Approximate values from a learned model for real and hypothetical materials (not first-principles results)

ML-hybrid DFT (HSE06) run on Ga2S3 (P-31m) finished: high-frequency dielectric constant = 5.65
ML-r²SCAN+rVV10 run on monolayer BiOI on a Sb(0001) electrode finished: work per unit area to rigidly separate the interface = 0.23 J m-2
ML-hybrid DFT (HSE06) run on Mo5KS8 (Cm) finished: predicted band gap = 0.39 eV
ML-r²SCAN with HSE06 band edges run on LaPd3/AlN(000-1) interface (remark: this method failed a lab check) finished: n-type SBH = 3.31 eV
ML-r²SCAN+rVV10 run on SnSrOSe (Pnma) finished: shear modulus = 19.1 GPa
ML-r²SCAN+rVV10 run on TiBa4Sb4 (P4_2/nmc), temperature: 300 finished: average lattice thermal conductivity κ_L at room temperature without isotope scattering (Boltzmann transport equation, r2SCAN) = 1.27 W/(m·K)
ML-r²SCAN+rVV10 with HSE06 band edges run on film of Co2FeSi(110) (Fm-3m) on InGa3N4(010) (Cm) [wurtzite (11-20)] (remark: this method failed a lab check) finished: n-type SBH = 0.33 eV
ML-r²SCAN+rVV10 with HSE06 band edges run on film of YP(100) (Fm-3m) on SiO2(100) (I-42d), lattice match 2 (remark: this method failed a lab check) finished: n-type SBH = 3.21 eV